Surrogate-model predictions for real and hypothetical materials (not calculations)

Formula	Space group	Case	Functional	Remark	Result
Sn3GeBi4Se10	P2, #3	-	ML-HSE06	-	estimated band gap 0.81 eV
Mg3In2N4	Pnnm, #58	magnesium–indium anti-site defect pair, charge: 0	ML-r2SCAN+rVV10	-	formation energy of a close antisite pair 0.60 eV
NbPt(110)	P4/mmm, #123	-	ML-r²SCAN	-	E_vac − EF 4.39 eV
La2TiZnSb2O2	P-4m2	-	ML-HSE06	-	estimated band gap 0.00 eV
non-crystalline (Ti0.71Te0.29)O2	-	-	ML-r2SCAN+rVV10	a learned potential made the glass	ΔEf -2.64 eV per atom
anti-CdI2-structured Ta2C(01−12) with a Rh(001) overlayer	-	-	ML-r2SCAN+rVV10	this method failed a lab check	ideal work of separation (W_sep) 5.06 J/m²
Y3Pd7P4	C2/m, #12	-	ML-r²SCAN	-	E_form -1.07 eV per atom
non-crystalline Zr/Si/Lu-doped HfO2 (12 cation % Zr, 6 cation % Si and 5 cation % Lu)	-	-	ML-r2SCAN+rVV10	a learned potential made the glass	modulus of elasticity in tension 143 GPa